Estimated by a model fitted to DFT

wurtzite GaN [P63mc], substitutional Fe on the Ga sublattice next to a C interstitial by surrogate HSE06 (remark: shallow levels aren't counted) -> transition level below conduction band (0/-1) 0.63 eV
alpha-Al2O3 [R-3c], complex of an iron atom occupying an aluminum site and an O_i interstitial by ML-predicted HSE06 (remark: shallow levels aren't counted) -> distance of the -3/-4 level below the conduction band 0.08 eV
hexagonal BN, Cl on N's site next to Zn on B's site by ML-predicted HSE06 (remark: shallow levels aren't counted) -> transition level below conduction band (0/-1) 0.78 eV
baddeleyite-type HfO2, As on Hf's site next to Lu on Hf's site by estimated HSE06 (remark: shallow levels aren't counted) -> 0/-2 transition level relative to the CBM (downward) 2.19 eV
cubic Sc2O3 [Ia-3], nearest-neighbour pair of the Cl_O substitutional defect and Cl occupying one O site by estimated HSE06 (remark: shallow levels aren't counted) -> distance of the 0/-1 level below the conduction band 0.17 eV
HfZrO4 [Pc], In on Zr's site next to a vacancy of Zr, an ordered alloy by ML-HSE06 (remark: shallow levels aren't counted) -> charge transition level (-2/-3) below the conduction band minimum 3.67 eV
beta-Si3N4 [P63/m], Na on Si's site next to a vacancy of Si by estimated HSE06 (remark: shallow levels aren't counted) -> transition level below conduction band (-4/-5) 2.3 eV
zinc-blende BAs, F_As-Te_As complex by ML-predicted HSE06 (remark: shallow levels aren't counted) -> depth of the +1/0 level below the CBM 0.81 eV
zinc-blende GaP, nearest-neighbor pair of a Se_P substitution and a Cl atom occupying a P site by estimated HSE06 (remark: shallow levels aren't counted) -> CBM-referenced depth of ε(+3/+2) 1.22 eV
α-quartz SiO2, Zn_Si-K_i complex by surrogate HSE06 (remark: shallow levels aren't counted) -> charge transition level (+1/0) below the conduction band minimum 6.7 eV
3C-SiC [F-43m], B_C substitution paired with Be substituting for C by ML-HSE06 (remark: shallow levels aren't counted) -> distance of the 0/-1 level below the conduction band 1.17 eV
zircon, ZrSiO4, Al on Si's site next to interstitial Cu by ML-estimated HSE06 (remark: shallow levels aren't counted) -> +2/+1 thermodynamic level below the CBM 5.85 eV
alpha-BeO, interstitial C immediately neighbouring a single I atom replacing O by ML-HSE06 (remark: shallow levels aren't counted) -> +3/+2 thermodynamic level below the CBM 7.02 eV
C [Fd-3m], Lu_C-Li_i pair by ML-estimated HSE06 (remark: shallow levels aren't counted) -> distance of the +1/0 level below the conduction band 3.7 eV
monoclinic ZrO2, Ca_Zr-Na_Zr complex by ML-HSE06 (remark: shallow levels aren't counted) -> transition level below conduction band (-3/-5) 2.86 eV
Si-I, F_i-Si_i pair by surrogate HSE06 (remark: shallow levels aren't counted) -> +1/-1 level below the conduction band minimum 0.18 eV